formula & space group & functional & modulus of elasticity in shear [GPa] \\
\hline
Ce3Mn6CoSi8 & Fmmm & ML-r2SCAN & 80 \\